Ba3KNb2O12Zr2 (P-4m2, No. 115)
functional: ML-DFT (r2SCAN)
estimated band gap: 0.00 eV

FrO5Rb5Zn2 (C2/c, No. 15)
functional: ML-DFT (r2SCAN)
estimated band gap: 1.88 eV

Ir2Li (Fd-3m, No. 227)
functional: ML-DFT (r2SCAN)
estimated band gap: 0.00 eV

CN2NaNb2 (P6_3/mmc, No. 194)
functional: ML-r²SCAN+rVV10
estimated band gap: 0.00 eV

Cs3Sb2Br9 (P-3m1)
functional: ML-r²SCAN+rVV10
estimated band gap: 1.99 eV

LaNbSn2 (Amm2)
functional: ML-DFT (r2SCAN)
estimated band gap: 0.00 eV

Au3CuNi2PdRh2 (R3m, No. 160)
functional: ML-DFT (r2SCAN)
estimated band gap: 0.00 eV

Tb7Fe12Ge3B29 (P42/m)
functional: ML-DFT (r2SCAN)
remark: 4f levels left out
estimated band gap: 0.00 eV

Na6O(PO4)Cl (F-43m)
functional: ML-DFT (r2SCAN)
estimated band gap: 3.02 eV

CoGd2Si2 (C2/m, No. 12)
functional: ML-DFT (r2SCAN)
estimated band gap: 0.00 eV

AuPd2 (P4/nmm, No. 129)
functional: ML-DFT (r2SCAN)
estimated band gap: 0.00 eV

TiFeNi2Ir2In2 (P-4m2)
functional: ML-DFT (r2SCAN)
estimated band gap: 0.00 eV

Br2Mo2O11 (Pnma, No. 62)
functional: ML-DFT (r2SCAN)
estimated band gap: 2.77 eV

AgGa4Na3Se6 (C2/m, No. 12)
functional: ML-r²SCAN+rVV10
estimated band gap: 1.21 eV

Ba2CoFe3 (P3m1, No. 156)
functional: ML-DFT (r2SCAN)
estimated band gap: 0.00 eV

Ni9SbSn2 (P4/mmm, No. 123)
functional: ML-DFT (r2SCAN)
estimated band gap: 0.00 eV